Estimates for ideal, clean interfaces

We ran ML-predicted r²SCAN+rVV10 on Cu(001)/BaSO<sub>4</sub>(100) (baryte structure) (remark: this method failed a lab check: a work of adhesion's change between two substrates) and found that its work of separation is 0.59 J/m².
When fcc Cu(100) on a cubic Mg<sub>2</sub>Ge(110) substrate is calculated with ML-predicted r²SCAN+rVV10 (remark: this method failed a lab check: work of separation), the work of separation is 2.27 J/m².
We ran ML-predicted r²SCAN+rVV10 on tetragonal CoPt(100) on a hexagonal Ru<sub>7</sub>B<sub>3</sub>(11-20) substrate and found that its work of separation is 4.76 J/m².
When P63/mmc Be(10-11) on P4/mcc NbTe4(100) is calculated with ML-predicted r²SCAN+rVV10, the work of separation is 0.66 J/m².
We ran ML-predicted r²SCAN+rVV10 on fcc Au(100) on a half-Heusler VFeSb(110) substrate (remark: this method failed a lab check: work of separation) and found that its work of separation is 2.67 J/m².
We ran ML-predicted r²SCAN+rVV10 on Co(0001)/RhSi(110) (FeSi structure) (remark: this method has passed no lab check, and failed one on pairs that react) and found that its work of separation is 3.38 J/m².
When A15 Nb<sub>3</sub>Au(100) on a TiO<sub>2</sub>(112) [I4<sub>1</sub>/amd] substrate is calculated with ML-predicted r²SCAN+rVV10 (remark: this method failed a lab check: work of separation), the work of separation is 2.79 J/m².
When Immm K2PtS2(001) on Pm-3m Sr3BiN(110) is calculated with ML-predicted r²SCAN+rVV10, the work of separation is 0.97 J/m².
When pyrite-type PdSb<sub>2</sub>(110) on a half-Heusler DyNiSb(110) substrate is calculated with ML-predicted r²SCAN+rVV10 (remark: this method failed a lab check: work of separation), the work of separation is 1.95 J/m².
When cubic Li<sub>3</sub>Sb(110) on an orthorhombic Na<sub>2</sub>PtO<sub>2</sub>(001) substrate is calculated with ML-predicted r²SCAN+rVV10, the work of separation is 1.14 J/m².
When Fm-3m YSe(100) on F-43m NiMnSb(110) is calculated with ML-predicted r²SCAN+rVV10, the work of separation is 1.53 J/m².
When tetragonal Ba<sub>3</sub>In<sub>2</sub>O<sub>6</sub>(001) on a trigonal GaPO<sub>4</sub>(0001) substrate is calculated with ML-predicted r²SCAN+rVV10, the work of separation is 1.65 J/m².
When trigonal ZrTe<sub>2</sub>(0001) on an orthorhombic Ag<sub>3</sub>PSe<sub>4</sub>(010) substrate is calculated with ML-predicted r²SCAN+rVV10 (remark: this method failed a lab check: work of separation), the work of separation is 0.29 J/m².
We ran ML-predicted r²SCAN+rVV10 on cubic CoSi<sub>2</sub>(110) on a cubic MgSe<sub>2</sub>(110) substrate (remark: this method failed a lab check: work of separation) and found that its work of separation is 1.5 J/m².
When hexagonal Zr(10-11) on a hexagonal NiSb(0001) substrate is calculated with ML-predicted r²SCAN+rVV10, the work of separation is 3.97 J/m².
We ran ML-predicted r²SCAN+rVV10 on orthorhombic ZrGe<sub>2</sub>(010) on a cubic Sc<sub>3</sub>InN(110) substrate and found that its work of separation is 2.57 J/m².
When cubic LaZn(100) on a L12 NbRh<sub>3</sub>(100) substrate is calculated with ML-predicted r²SCAN+rVV10, the work of separation is 4.38 J/m².
We ran ML-predicted r²SCAN+rVV10 on monoclinic ZnAs<sub>2</sub>(100) on an orthorhombic SrH<sub>2</sub>(100) substrate and found that its work of separation is 0.88 J/m².
We ran ML-predicted r²SCAN+rVV10 on MoSi2-type TaNi<sub>2</sub>(001) on a defect chalcopyrite ZnAl<sub>2</sub>Se<sub>4</sub>(001) substrate (remark: this method failed a lab check: work of separation) and found that its work of separation is 1.76 J/m².
We ran ML-predicted r²SCAN+rVV10 on Y(0001)/NiGe(011) (MnP structure) (remark: this method has passed no lab check, and failed one on pairs that react) and found that its work of separation is 3.25 J/m².
We ran ML-predicted r²SCAN+rVV10 on cubic Ca(111) on a cubic K<sub>2</sub>PdCl<sub>6</sub>(111) substrate (remark: this method failed a lab check: work of separation) and found that its work of separation is 3.46 J/m².
When orthorhombic HfSi<sub>2</sub>(010) on a tetragonal TiAlN<sub>2</sub>(001) [rock salt (100)] substrate is calculated with ML-predicted r²SCAN+rVV10, the work of separation is 2.49 J/m².
We ran ML-predicted r²SCAN+rVV10 on orthorhombic PtGe<sub>2</sub>(110) on a trigonal AlPO<sub>4</sub>(0001) substrate (remark: this method failed a lab check: work of separation) and found that its work of separation is 0.92 J/m².
We ran ML-predicted r²SCAN+rVV10 on tetragonal MoSi<sub>2</sub>(001) on an orthorhombic Cs<sub>2</sub>P<sub>3</sub>(001) substrate (remark: this method failed a lab check: work of separation) and found that its work of separation is 0.38 J/m².
When monoclinic Nb<sub>2</sub>Se<sub>3</sub>(10-1) on a tetragonal ZrSiS(001) substrate is calculated with ML-predicted r²SCAN+rVV10, the work of separation is 0.35 J/m².
We ran ML-predicted r²SCAN+rVV10 on cubic Mo<sub>3</sub>Ga(100) on a ferroelectric orthorhombic HfO<sub>2</sub>(100) substrate (remark: this method failed a lab check: work of separation) and found that its work of separation is 2.07 J/m².
When δ-NbN(100) on a cubic PbTe(100) substrate is calculated with ML-predicted r²SCAN+rVV10 (remark: this method failed a lab check: work of separation), the work of separation is 1.11 J/m².
When Pm-3m NdHg(110) on P63mc AlN(11-20) is calculated with ML-predicted r²SCAN+rVV10 (remark: this method failed a lab check: work of separation), the work of separation is 1.59 J/m².
When hexagonal YB<sub>2</sub>(10-11) on a hexagonal Ni<sub>3</sub>N(0001) substrate is calculated with ML-predicted r²SCAN+rVV10, the work of separation is 3.79 J/m².
When P6/mmm NbAu2(11-20) on P63/mmc Cd(0001) is calculated with ML-predicted r²SCAN+rVV10, the work of separation is 2.27 J/m².
We ran ML-predicted r²SCAN+rVV10 on rhombohedral GeTe(11-20) on a rhombohedral KTbS<sub>2</sub>(10-14) substrate and found that its work of separation is 0.43 J/m².
When hexagonal Hf(10-11) on a rhombohedral CuRhO<sub>2</sub>(01-12) substrate is calculated with ML-predicted r²SCAN+rVV10 (remark: this method failed a lab check: work of separation), the work of separation is 4.48 J/m².